Crystal & Space group & Case & Functional & Work function [eV] \\
\hline
Rh2AlSn & Fm-3m & (110) surface & ML-r²SCAN & 4.7 \\